Surrogate-model predictions

estimated r²SCAN+rVV10 run on tetragonal barium hydride iodide (001)/orthorhombic potassium peroxide (010) finished: work of separation = 0.3 J/m²
estimated r²SCAN+rVV10 run on nickel monoaluminide (110) deposited on rhenium trioxide (110) (remark: this method has passed no lab check, and failed one on pairs that react) finished: work of separation = 1.2 J/m²
estimated r²SCAN+rVV10 run on β-Li3Sb(111)/rhombohedral strontium nitride iodide (11-20) finished: work of separation = 0.7 J/m²
estimated r²SCAN+rVV10 run on tetragonal Ba2Nb5O9(001)/tetragonal InGaAs2(001) [zincblende (100)] (remark: this method failed a lab check: work of separation) finished: work of separation = 1.3 J/m²
estimated r²SCAN+rVV10 run on bct indium(001)/orthorhombic V3B4(001) finished: work of separation = 3.1 J/m²
estimated r²SCAN+rVV10 run on rhombohedral PdCoO2(0001)/monoclinic Al2Ge2O7(110) (remark: this method failed a lab check: work of separation) finished: work of separation = 1.8 J/m²
estimated r²SCAN+rVV10 run on cubic SrMg(111)/trigonal Ni2In3(10-10) finished: work of separation = 2.1 J/m²
estimated r²SCAN+rVV10 run on antifluorite sodium telluride (111)/rhombohedral thorium(IV) nitride (0001) finished: work of separation = 0.4 J/m²
estimated r²SCAN+rVV10 run on orthorhombic gadolinium scandate (110)/trigonal silica(10-10) finished: work of separation = 2.5 J/m²
estimated r²SCAN+rVV10 run on tetragonal strontium tungstate (001)/vacancy-ordered double perovskite cesium zirconium chloride (100) finished: work of separation = 0.2 J/m²
estimated r²SCAN+rVV10 run on Pm-3m YMg(111) on Pnma Cr3C(010) finished: work of separation = 3.5 J/m²
estimated r²SCAN+rVV10 run on P4/mmm CoPt(101) on Pa-3 PdSb2(111) finished: work of separation = 2.5 J/m²